Approximate values from a learned model

We ran ML-r²SCAN+rVV10 on WSeS in P-6m2 and found that its average linear thermal expansion coefficient at 300 K is 7.2 ppm/K.

When HoBO3 in R-3c, #167 is calculated with ML-r²SCAN, quasi-harmonic to first order, the r²SCAN orientation-averaged coefficient of linear thermal expansion at 300 K is 2.5 ppm/K.

When Mg2Ti2CuNi2Au in P-42m, #111 is calculated with ML-r²SCAN, quasi-harmonic to first order, the r²SCAN orientation-averaged coefficient of linear thermal expansion at 300 K is 13.6 ppm/K.

When ZnAlB6 in Cmce is calculated with ML-r²SCAN, the average linear thermal expansion coefficient at 300 K is 6.5 ppm/K.

We ran ML-r²SCAN, quasi-harmonic to first order on Ca6Ti2SnO12 in P-31m and found that its r²SCAN orientation-averaged coefficient of linear thermal expansion at 300 K is 10.7 ppm/K.

When ScRh2Ga in Fm-3m, #225 is calculated with ML-r²SCAN, quasi-harmonic to first order, the r²SCAN orientation-averaged coefficient of linear thermal expansion at 300 K is 9.8 ppm/K.

When La7Mg2In4Ag2 in R-3m is calculated with ML-r²SCAN, the average linear thermal expansion coefficient at 300 K is 14.3 ppm/K.

We ran ML-r²SCAN, quasi-harmonic to first order on Zr4PO in P21/c, #14 and found that its r²SCAN orientation-averaged coefficient of linear thermal expansion at 300 K is 7.5 ppm/K.

When NbWB2 in Pmc21, #26 is calculated with ML-r²SCAN, the average linear thermal expansion coefficient at 300 K is 5.4 ppm/K.

When CaLaO(BO3) in Pmmm is calculated with ML-r²SCAN, the average linear thermal expansion coefficient at 300 K is 11.0 ppm/K.

When YPt2 in Fd-3m is calculated with ML-r²SCAN, quasi-harmonic to first order, the r²SCAN orientation-averaged coefficient of linear thermal expansion at 300 K is 9.9 ppm/K.

When NiCoO2 in R-3m, #166 is calculated with ML-r²SCAN, quasi-harmonic to first order, the r²SCAN orientation-averaged coefficient of linear thermal expansion at 300 K is 9.6 ppm/K.